Estimated by a model fitted to DFT

ML-predicted r2SCAN+rVV10 predicts that the rhombohedral Sr2NBr(10-14)/cubic CuBr(110) interface has an interfacial work of separation of 0.77 J/m^2.

ML-predicted r2SCAN+rVV10 predicts that the cubic VN(100)/α-CdP2(100) interface (remark: this method failed a lab check: work of separation) has an interfacial work of separation of 0.75 J/m^2.

ML-predicted r2SCAN+rVV10 predicts that the fcc Al(111)/hexagonal Zr(10-11) interface has an interfacial work of separation of 3.17 J/m^2.

ML-predicted r2SCAN+rVV10 gives the hexagonal Re(10-10)/CrB-type TaB(111) interface an interfacial work of separation of 5.42 J/m^2.

ML-predicted r2SCAN+rVV10 gives the monoclinic Ni3Sn4(100)/cubic KZnF3(100) interface (remark: this method failed a lab check: work of separation) an interfacial work of separation of 0.87 J/m^2.

ML-predicted r2SCAN+rVV10 predicts that the monoclinic BaBiO3(001)/trigonal Ge2As2Te5(0001) interface has an interfacial work of separation of 0.32 J/m^2.

ML-predicted r2SCAN+rVV10 gives the cubic Sc3InN(110)/tetragonal CuAlS2(110) interface (remark: this method failed a lab check: work of separation) an interfacial work of separation of 1.87 J/m^2.

ML-predicted r2SCAN+rVV10 gives the orthorhombic Fe3Al2Si4(001)/hexagonal Sr(10-10) interface an interfacial work of separation of 2.27 J/m^2.

ML-predicted r2SCAN+rVV10 predicts that the spinel MgIn2S4(100)/tetragonal BaMoO4(112) interface has an interfacial work of separation of 0.62 J/m^2.

ML-predicted r2SCAN+rVV10 predicts that the tetragonal Nb21S8(100)/trigonal BaMg2Bi2(0001) interface (remark: this method failed a lab check: work of separation) has an interfacial work of separation of 1.55 J/m^2.

ML-predicted r2SCAN+rVV10 predicts that C2/m Ni3Sn4(001) on Fm-3m CaTe(100) (remark: this method failed a lab check: work of separation) has an interfacial work of separation of 0.67 J/m^2.

ML-predicted r2SCAN+rVV10 predicts that Pm-3m MgAu(100) on Cmcm CaPtO3(010) (remark: this method failed a lab check: work of separation) has an interfacial work of separation of 4.77 J/m^2.

ML-predicted r2SCAN+rVV10 gives Fm-3m LaS(100) on P4/nmm ZrS(001) an interfacial work of separation of 0.94 J/m^2.

ML-predicted r2SCAN+rVV10 gives CuPd(110) deposited on SrO(110) (rock salt type) (remark: this method failed a lab check: a work of adhesion's change between two substrates) an interfacial work of separation of 1.51 J/m^2.

ML-predicted r2SCAN+rVV10 predicts that P4/nmm TaMoN(001) on P-3m1 MgCl2(0001) (remark: this method failed a lab check: work of separation) has an interfacial work of separation of 0.43 J/m^2.

ML-predicted r2SCAN+rVV10 gives the marcasite-type NiSb2(101)/rhombohedral Ga3PO7(11-20) interface (remark: this method failed a lab check: work of separation) an interfacial work of separation of 1.5 J/m^2.

ML-predicted r2SCAN+rVV10 gives the β′-NbRu(101)/cubic Mo3Si(100) interface an interfacial work of separation of 4.5 J/m^2.

ML-predicted r2SCAN+rVV10 predicts that R-3m NaInSe2(01-12) on P-3m1 SrMg2Sb2(0001) has an interfacial work of separation of 0.45 J/m^2.

ML-predicted r2SCAN+rVV10 predicts that Pm-3m LaZn(111) on Fm-3m KF(100) (remark: this method failed a lab check: work of separation) has an interfacial work of separation of 0.44 J/m^2.

ML-predicted r2SCAN+rVV10 gives the tetragonal Nb3Si2(100)/orthorhombic TiGe2(111) interface an interfacial work of separation of 3.3 J/m^2.

ML-predicted r2SCAN+rVV10 predicts that the hexagonal TaS2(0001)/rhombohedral KYS2(0001) interface (remark: this method failed a lab check: work of separation) has an interfacial work of separation of 0.41 J/m^2.

ML-predicted r2SCAN+rVV10 gives the orthorhombic Cr3C2(101)/bcc Mo(110) interface an interfacial work of separation of 5.51 J/m^2.

ML-predicted r2SCAN+rVV10 gives the L10 MnPt(001)/bcc W(111) interface an interfacial work of separation of 4.9 J/m^2.

ML-predicted r2SCAN+rVV10 gives the hexagonal WC(10-10)/cubic BaNbO3(110) interface an interfacial work of separation of 2.63 J/m^2.